Estimated by a model fitted to DFT

compound & functional & remark & result \\
\hline
tetragonal manganese(II) fluoride (100) on a cubic sodium fluoride (100) substrate & ML-estimated r2SCAN+rVV10 & - & work of separation (WoS) 0.49 J m⁻² \\
Fm-3m VN(100) on I-42d AgInSe2(110) & ML-estimated r2SCAN+rVV10 & this method failed a lab check: work of separation & work of separation (WoS) 0.78 J m⁻² \\
cubic LaMg$_{2}$(100) on a tetragonal Cu$_{2}$HgGeS$_{4}$(001) substrate & ML-estimated r2SCAN+rVV10 & this method failed a lab check: work of separation & work of separation (WoS) 2.29 J m⁻² \\
cubic niobium nitride (100) on a bcc chromium(100) substrate & ML-estimated r2SCAN+rVV10 & - & work of separation (WoS) 1.86 J m⁻² \\
rhenium(0001) bonded to tetragonal zirconia-structured zirconia(101) & ML-estimated r2SCAN+rVV10 & this method failed a lab check: a work of adhesion's change between two substrates & interfacial cleavage energy 1.61 J m⁻² \\
orthorhombic scandium digermanide (010) on an α-Li$_{3}$N(10$\bar{1}$0) substrate & ML-estimated r2SCAN+rVV10 & this method failed a lab check: work of separation & work of separation (WoS) 1.77 J m⁻² \\
I41/amd WB(001) on P-1 HfZrO4(110) [baddeleyite (110)] & ML-estimated r2SCAN+rVV10 & this method failed a lab check: work of separation & work of separation (WoS) 1.45 J m⁻² \\
perovskite calcium stannate (001) on a cubic aluminum phosphide (110) substrate & ML-estimated r2SCAN+rVV10 & - & work of separation (WoS) 1.92 J m⁻² \\